# Neural-network predictions for materials that may not exist (not first-principles results)

amorphous SnInSiGaOx (Sn:In:Si:Ga = 41:30:25:4) was studied in ML-r2SCAN+rVV10 (remark: a learned potential made the glass), where its E_form equals -2.06 eV/atom.
Within ML-r2SCAN+rVV10, amorphous SiAlSrOx (Si:Al:Sr = 75:16:9) (remark: a learned potential made the glass) is found to have an E_form of -3.05 eV/atom.
amorphous HfSiAlOx (Hf:Si:Al = 73:22:5) was studied in ML-r2SCAN+rVV10 (remark: a learned potential made the glass), where its E_form equals -3.52 eV/atom.
amorphous K61Si39 oxide was studied in ML-r2SCAN+rVV10 (remark: a learned potential made the glass), where its E_form equals -2.61 eV/atom.